Estimated by a model fitted to DFT

According to ML-predicted r2SCAN+rVV10, WC (10-10) deposited on SrMg (100) has a work of separation of 2.8 J/m². According to ML-predicted r2SCAN+rVV10, Pm-3m PrHg(110) on Ia-3 Dy2O3(110) (remark: this method failed a lab check: work of separation) has a work of separation of 1.9 J/m². At the ML-predicted r2SCAN+rVV10 level, FeAl3Si2 (110) deposited on LaCuO2 (11-20) (remark: this method failed a lab check: work of separation) shows a work of separation of 1.3 J/m². According to ML-predicted r2SCAN+rVV10, P63/mmc PtSb(10-10) on Pm-3m LaMg(110) has a work of separation of 2.6 J/m². According to ML-predicted r2SCAN+rVV10, Bi2Ir2O7 (100) deposited on TiS3 (001) (remark: this method failed a lab check: work of separation) has a work of separation of 0.6 J/m². According to ML-predicted r2SCAN+rVV10, PtSn2 (111) deposited on Ag (110) has a work of separation of 1.8 J/m². According to ML-predicted r2SCAN+rVV10, Ce (111) bonded to Mo-terminated A15-type Mo3Si (110) (remark: this method has passed no lab check, and failed one on pairs that react) has a work of separation of 3.8 J/m². According to ML-predicted r2SCAN+rVV10, LiC (101) deposited on RbBr (100) has a work of separation of 0.3 J/m².